compound; space group; case; functional; remark; result
β-Al₀.₇₅Ga₁.₂₅O₃/β-In₀.₂₅Ga₁.₇₅O₃ heterostructure on β-Al₁.₅Ga₀.₅O₃(2̄01); -; -; an ML model of a dielectric-dependent hybrid + spin-orbit coupling; this method failed a lab check; electron barrier from the first layer into the second -0.79 eV
ZnTaO₃F; P1̄, No. 2; point defect Al_Zn; ML-hybrid DFT (HSE06); further charges may be stable; transition level above valence band (+1/0) 5.04 eV
SrNi₃Sb₂As; P4₂/mmc, No. 131; -; ML-DFT (r2SCAN); -; shear modulus 33.1 GPa
4H-SiC with an Al₀.₈Sm₀.₂O₁.₅ overlayer; -; -; ML-r2SCAN with hybrid band edges; "a learned potential made the glass; this method failed a lab check; 4f levels left out"; electron barrier 0.93 eV
Ca₃Mg₉Sc₁₂Nb₄O₄₀; Pmmm, No. 47; neutral point defect V_Ca, Ca-rich regime; ML-DFT (r2SCAN); -; formation energy 9.13 eV
Ca₃NbPu₂As₆; C2/m, No. 12; -; ML-DFT (r2SCAN); -; estimated band gap 0.00 eV
Ag2ZnSiTe4; Pc; -; ML-DFT (r2SCAN); -; electronic permittivity 8.9
4H-SiC(0001̄)–RhBi interface; -; -; ML-r2SCAN with HSE06 band edges; this method failed a lab check; electron barrier 1.27 eV
Ge4Si; P41212; -; ML-DFT (r2SCAN); -; mean lattice thermal conductivity with one isotope of each element at 300 K by the Boltzmann equation in r2SCAN 20.8 W/(m K)
Sc2TeSe; P-6m2; -; ML-DFT (r2SCAN); -; estimated band gap 0.00 eV
amorphous Al61La28Si11 oxide; -; -; ML-r2SCAN with HSE06's shift; "a learned potential made the glass; this method failed a lab check"; estimated Tauc gap 6.20 eV
C₄H₁₂O₁₄P₂Zn; P1̄, No. 2; -; ML-r2SCAN and r2SCAN+rVV10; -; electronic permittivity 2.46
Ba₃Sn₂O₇; Cmcm, No. 63; interstitial O (Oᵢ) diffusion, path: the easiest; ML-r2SCAN on a learned potential's paths; -; migration barrier 1.23 eV
Cd2Sn2Sb3N; C2; -; ML-r2SCAN+rVV10; -; shear modulus 19.9 GPa
Re(0001) on YVO4(110) (zircon structure); -; -; ML-r2SCAN+rVV10; this method failed a lab check; work of separation 1.21 J/m²
CuInTeS; Cc; -; ML-HSEsol; -; electronic permittivity 8.7